{"formula": "KCu₃Te₂", "sg": "#12", "case": "hydrogen interstitial (Hᵢ)", "xc": "ML-r2SCAN with HSE06 band edges", "remark": "further charges may be stable", "ε(1-/0) − E_v [eV]": 0.27}
{"formula": "NbPdBe₇", "sg": "#166", "xc": "ML-PBEsol with spin–orbit coupling", "room-temperature resistivity [μΩ·cm]": 21.3}
{"formula": "Li₈Cu₇CoAs₈ (0 0 1) surface", "sg": "#115", "xc": "ML-r2SCAN meta-GGA", "surface energy [J m-2]": 0.62}
{"formula": "Ga₃Y/a-ZrO₂, with 2 interfacial O atoms per nm²", "xc": "ML-r2SCAN meta-GGA", "remark": "a learned potential made the glass", "unrelaxed work of separation [J m-2]": 2.75}
{"formula": "junction between InAs₁₋ₓPₓ (x = 0.5) and In₀.₂₅Al₀.₂₅Ga₀.₅As on GaAs(001)", "xc": "ML-HSE06 with spin–orbit coupling", "remark": "this method failed a lab check", "valence band step from In₀.₂₅Al₀.₂₅Ga₀.₅As to InAs₀.₅P₀.₅ [eV]": 0.09}
{"formula": "Pd(111) on Ca-ended CaTiO3(010) (orthorhombic perovskite structure)", "xc": "ML-r2SCAN+rVV10", "remark": "this method failed a lab check", "W_sep [J m-2]": 1.15}
{"formula": "LaGdGe₄Bi₂O₁₄", "sg": "#4", "xc": "ML-r2SCAN+U", "G [GPa]": 39.6}
{"formula": "Na₂Si₂H₂S₃O", "sg": "#1", "xc": "ML-r2SCAN meta-GGA", "CBM effective mass [m0]": 0.64}
{"formula": "La₆Sn₁₅Ru₆Rh₁₁", "sg": "#36", "xc": "ML-GGA-PBEsol", "room-temperature resistivity [μΩ·cm]": 106}
{"formula": "BeRh₂S₄", "sg": "#227", "case": "beryllium-on-rhodium antisite defect (BeRh), defect formation energy minimized over growth conditions", "xc": "ML-r2SCAN with HSE06 band edges", "remark": "further charges may be stable", "formation energy with the Fermi level at midgap [eV]": 0.98}
{"formula": "Sr₇MgTa₃₂O₈₈", "sg": "#149", "xc": "ML-r2SCAN0", "electronic contribution to the dielectric constant": 3.63}
{"formula": "BaNd₂Ir₂O₇", "sg": "#136", "xc": "ML-r2SCAN meta-GGA", "remark": "without LO-TO splitting", "highest optical phonon frequency at Γ [cm^-1]": 689}
{"formula": "Ta₄ScN₂ (2 2 1) surface", "sg": "#63", "xc": "ML-r2SCAN meta-GGA", "work function φ [eV]": 3.89}
{"formula": "YMgScO₄", "sg": "#14", "xc": "ML-r2SCAN meta-GGA", "remark": "without LO-TO splitting", "highest optical phonon frequency at Γ [cm^-1]": 671}
{"formula": "CoPd on amorphous ZrO2", "xc": "ML-r2SCAN meta-GGA", "remark": "a learned potential made the glass; this method failed a lab check", "effective workfunction Φ_eff [eV]": 4.68}
{"formula": "Sb₇C₂Se₇ (0001) surface", "sg": "#174", "xc": "ML-r2SCAN meta-GGA", "work function φ [eV]": 4.53}
{"formula": "ZrNb₃O₆", "sg": "#2", "xc": "ML-r2SCAN meta-GGA", "bulk elastic modulus [GPa]": 161}
{"formula": "tetragonal TeO₂ (110) grown on cubic CaS (100)", "xc": "ML-r2SCAN+rVV10 with HSE06 band edges", "valence band step from CaS to TeO₂ [eV]": -0.95}
{"formula": "a-Ti₀.₈Ta₀.₂O₂.₁/4H-SiC heterojunction", "xc": "ML-r2SCAN with hybrid band edges", "remark": "a learned potential made the glass; this method failed a lab check", "conduction-edge offset (Ti₀.₈Ta₀.₂O₂.₁ relative to 4H-SiC) [eV]": -0.26}
{"formula": "Sc₂Zr", "sg": "#194", "xc": "ML-r2SCAN meta-GGA", "ΔE_f [eV per atom]": 0.04}
{"formula": "PbSeS", "sg": "Pmm2", "case": "at 300 K", "xc": "ML-r2SCAN+rVV10", "isotope-pure lattice thermal conductivity (LTC) [W/(m·K)]": 1.38}
{"formula": "melt-quenched amorphous Hf₀.₁₉Ge₀.₁₇Te₀.₆₄", "xc": "ML-r2SCAN+rVV10", "remark": "a learned potential made the glass", "mass per unit volume [g/cm^3]": 6.51}
{"formula": "ZnAl₂SiAs₄", "sg": "#121", "xc": "ML-r2SCAN+rVV10, quasi-harmonic to first order", "r2SCAN-calculated average linear thermal expansivity at T = 300 K [ppm/K]": 5.1}
{"formula": "Rb₄Fe₂Ni₂Bi₂Ir (1 1 0) surface", "sg": "#216", "xc": "ML-r2SCAN+rVV10", "work function φ [eV]": 2.20}
{"formula": "Ga2GeSe", "sg": "I-42d", "case": "Cr on Ga's site, in the growth that favours it most", "xc": "ML-r2SCAN with HSE06 band edges", "remark": "further charges may be stable", "formation energy with the Fermi level at midgap [eV]": 1.77}
{"formula": "Ti₃GeW₂O₁₄", "sg": "#15", "xc": "ML-r2SCAN+rVV10", "predicted bandgap energy [eV]": 2.25}
{"formula": "Zr₄Hg₄C₃ (0001) surface", "sg": "#164", "xc": "ML-r2SCAN meta-GGA", "work function φ [eV]": 4.36}
{"formula": "Pt(001) on LaAlO3(10−10) (rhombohedral perovskite structure)", "xc": "ML-r2SCAN+rVV10 with HSE06 band edges", "Schottky barrier height for electrons [eV]": 2.77}
{"formula": "junction between MgSe and Si₁₋ₓSnₓ (x = 0.03125) on In₀.₂₅Al₀.₇₅Sb(001)", "xc": "ML-HSE06 with spin–orbit coupling", "remark": "this method failed a lab check", "valence band step from Si₀.₉₆₈₇₅Sn₀.₀₃₁₂₅ to MgSe [eV]": -1.83}
{"formula": "Na₂NiFeF₆", "sg": "#14", "xc": "ML-r2SCAN+U", "effective mass (holes) [m0]": 25.9}
{"formula": "melt-quenched amorphous Al₀.₁₃Te₀.₆₂S₀.₂₅", "xc": "ML-r2SCAN+rVV10", "remark": "a learned potential made the glass", "mass per unit volume [g/cm^3]": 4.78}
{"formula": "melt-quenched amorphous AlYSiOxNy (Al:Y:Si = 47:27:26, O:N = 56:44)", "xc": "ML-r2SCAN with HSE06's shift", "remark": "a learned potential made the glass; this method failed a lab check", "predicted Tauc band gap [eV]": 4.45}